Estimated by a model fitted to DFT

compound; functional; remark; result
D8m W5Si3 (110)/cubic ScS (100); surrogate r²SCAN+rVV10; -; ideal work of separation (W_sep) 1.8 J/m²
tetragonal Mn2Au (110)/orthorhombic YGe3 (010); surrogate r²SCAN+rVV10; -; ideal work of separation (W_sep) 2.5 J/m²
cubic Ge (110)/cubic MgSe (100); surrogate r²SCAN+rVV10; -; ideal work of separation (W_sep) 0.6 J/m²
hexagonal Zr3Al3C5 (0001)/β-DyH2 (111); surrogate r²SCAN+rVV10; -; ideal work of separation (W_sep) 1.8 J/m²
rutile-type RuO2 (100)/orthorhombic Ag2SiO3 (011); surrogate r²SCAN+rVV10; this method failed a lab check: work of separation; ideal work of separation (W_sep) 1.3 J/m²
Fm-3m PbSe(110) on P-4m2 InGaSb2(100) [zincblende (110)]; surrogate r²SCAN+rVV10; -; ideal work of separation (W_sep) 0.9 J/m²
orthorhombic Pd3Te2 (110)/B2 PrHg (100); surrogate r²SCAN+rVV10; -; ideal work of separation (W_sep) 3.1 J/m²
cubic V3Si (100)/tetragonal MoSi2 (001); surrogate r²SCAN+rVV10; -; ideal work of separation (W_sep) 4.3 J/m²
Pmmn Cu3Al(021) on P42/mnm MnO2(101); surrogate r²SCAN+rVV10; this method failed a lab check: work of separation; ideal work of separation (W_sep) 2.4 J/m²
A15 Nb3Te (111)/orthorhombic ZrSi (001); surrogate r²SCAN+rVV10; -; ideal work of separation (W_sep) 3 J/m²
tetragonal Ti4O5 (100)/MAX-phase Ti2GaN (0001); surrogate r²SCAN+rVV10; -; ideal work of separation (W_sep) 3.2 J/m²
monoclinic LaTaO4 (100)/pyrochlore-type La2Zr2O7 (110); surrogate r²SCAN+rVV10; -; ideal work of separation (W_sep) 1.3 J/m²
trigonal La2O3 (0001)/tetragonal PdSe (100); surrogate r²SCAN+rVV10; -; ideal work of separation (W_sep) 0.9 J/m²
TiSi2 (010) [Cmcm]/hexagonal WB2 (0001); surrogate r²SCAN+rVV10; -; ideal work of separation (W_sep) 5.3 J/m²
tetragonal Ni3P (110)/cubic Mo3Ga (110); surrogate r²SCAN+rVV10; -; ideal work of separation (W_sep) 4.4 J/m²
matlockite-type PbBrF (001)/orthorhombic Ca2Ge (100); surrogate r²SCAN+rVV10; -; ideal work of separation (W_sep) 0.4 J/m²
hexagonal ScB2 (10-11)/orthorhombic AuSn4 (001); surrogate r²SCAN+rVV10; -; ideal work of separation (W_sep) 1.6 J/m²
rhombohedral TlErS2 (0001)/cubic Rb2PtCl6 (111); surrogate r²SCAN+rVV10; -; ideal work of separation (W_sep) 0.2 J/m²
P42/mnm SnO2(100) on P213 OsSi(100); surrogate r²SCAN+rVV10; -; ideal work of separation (W_sep) 2.2 J/m²
orthorhombic Cu3Sn (100)/cubic HoTl (111); surrogate r²SCAN+rVV10; -; ideal work of separation (W_sep) 2 J/m²
body-centered cubic Na (100)/delafossite PtCoO2 (01-12); surrogate r²SCAN+rVV10; -; ideal work of separation (W_sep) 1.4 J/m²
interface between Tl (0001) and Zr-terminated SrZrO3 (101) (orthorhombic perovskite type); surrogate r²SCAN+rVV10; this method failed a lab check: a work of adhesion's change between two substrates; separation work 0.6 J/m²
cubic ZrIr3 (100)/hexagonal Ru (0001); surrogate r²SCAN+rVV10; -; ideal work of separation (W_sep) 5.4 J/m²
interface between Fe (110) and IrO2 (101) (rutile type); surrogate r²SCAN+rVV10; this method has passed no lab check, and failed one on pairs that react; separation work 4.1 J/m²
monoclinic Ni3Sn4 (100)/B1 MgO (100); surrogate r²SCAN+rVV10; this method failed a lab check: work of separation; ideal work of separation (W_sep) 1.1 J/m²
cubic ZrRu (100)/cubic LaSb (100); surrogate r²SCAN+rVV10; -; ideal work of separation (W_sep) 3.2 J/m²
tetragonal HfH2 (101)/cubic ZrC (100); surrogate r²SCAN+rVV10; -; ideal work of separation (W_sep) 2.1 J/m²
Fd-3m YRh2(111) on P42/mnm MgF2(101); surrogate r²SCAN+rVV10; this method failed a lab check: work of separation; ideal work of separation (W_sep) 1.1 J/m²
cubic MgPd (110)/tetragonal HgCdTe2 (100) [zincblende (110)]; surrogate r²SCAN+rVV10; this method failed a lab check: work of separation; ideal work of separation (W_sep) 1.4 J/m²
hexagonal Re (10-10)/hexagonal YSi2 (11-20); surrogate r²SCAN+rVV10; -; ideal work of separation (W_sep) 3.3 J/m²
tetragonal LaCuOS (001)/orthorhombic CaCl2 (100); surrogate r²SCAN+rVV10; -; ideal work of separation (W_sep) 0.5 J/m²
monoclinic ZnAs2 (100)/cubic ZnSe (100); surrogate r²SCAN+rVV10; -; ideal work of separation (W_sep) 0.6 J/m²